{"compound": "K5Na3Si2Ag2Pt3F30", "space_group": "P312", "method": "ML-r2SCAN", "energy separation between the two highest valence bands [eV]": 0.000}
{"compound": "C2H10N2O6Cr2Zn2", "space_group": "P21/c", "method": "ML-r2SCAN+rVV10", "energy separation between the two highest valence bands [eV]": 0.000}
{"compound": "Bi2OSe2", "space_group": "Cmc21", "method": "ML-r2SCAN", "energy separation between the two highest valence bands [eV]": 0.289}
{"compound": "MnH18C17SN4O9", "space_group": "P1", "method": "ML-r2SCAN+rVV10", "energy separation between the two highest valence bands [eV]": 0.404}
{"compound": "In2ThCl6", "space_group": "P21/c", "method": "ML-r2SCAN+rVV10", "energy separation between the two highest valence bands [eV]": 0.001}
{"compound": "Zn4HfN4", "space_group": "C2/m", "method": "ML-r2SCAN", "energy separation between the two highest valence bands [eV]": 0.123}
{"compound": "C24H28LiN8S4Sm", "space_group": "I-4", "method": "ML-r2SCAN+rVV10", "energy separation between the two highest valence bands [eV]": 0.022}
{"compound": "Sr3YSb3", "space_group": "P21/c", "method": "ML-r2SCAN+rVV10", "energy separation between the two highest valence bands [eV]": 0.007}
{"compound": "CoScF5", "space_group": "Immm", "method": "ML-r2SCAN", "energy separation between the two highest valence bands [eV]": 0.170}
{"compound": "KZr2(PO4)3", "space_group": "R-3c", "method": "ML-r2SCAN", "energy separation between the two highest valence bands [eV]": 0.010}
{"compound": "Rb2(OH)Br", "space_group": "P21/m", "method": "ML-r2SCAN+rVV10", "energy separation between the two highest valence bands [eV]": 0.001}
{"compound": "Cs2LiIrF6", "space_group": "Fm-3m", "method": "ML-r2SCAN", "energy separation between the two highest valence bands [eV]": 0.000}
{"compound": "Cs2BeTiS4", "space_group": "Fddd", "method": "ML-r2SCAN+rVV10", "energy separation between the two highest valence bands [eV]": 0.004}
{"compound": "MgInGaO4", "space_group": "Imma", "method": "ML-r2SCAN", "energy separation between the two highest valence bands [eV]": 0.006}
{"compound": "C7H8ClNOZn", "space_group": "P212121", "method": "ML-r2SCAN", "energy separation between the two highest valence bands [eV]": 0.000}
{"compound": "Sc4C3", "space_group": "I-43d", "method": "ML-r2SCAN", "energy separation between the two highest valence bands [eV]": 0.005}